Estimates for ideal, clean interfaces

MoN(101̄0)/Rh(111) interface / ML-estimated r2SCAN+rVV10 (remark: this method has passed no lab check, and failed one on pairs that react) / work of interfacial separation per unit area: 3.4 J/m^2
VB(010) deposited on Ir₃Si₄(100) / ML-estimated r2SCAN+rVV10 / interface separation energy: 4.7 J/m^2
Mo₃Ga(111) deposited on TlErS₂(0001) / ML-estimated r2SCAN+rVV10 (remark: this method failed a lab check: work of separation) / interface separation energy: 1.5 J/m^2
TbPO₄(110) deposited on ScAlN₂(100) [wurtzite (11-20)] / ML-estimated r2SCAN+rVV10 / interface separation energy: 1.4 J/m^2
cubic GeTe(110) deposited on MgSiAs₂(100) / ML-estimated r2SCAN+rVV10 / interface separation energy: 0.6 J/m^2
BaSe₃(100) deposited on KLaS₂(101̄1) / ML-estimated r2SCAN+rVV10 / interface separation energy: 0.8 J/m^2
Ge(100) deposited on Ba₂ZrO₄(001) / ML-estimated r2SCAN+rVV10 / interface separation energy: 1.6 J/m^2
Ge(110) deposited on LaGaO₃(001) / ML-estimated r2SCAN+rVV10 / interface separation energy: 1.2 J/m^2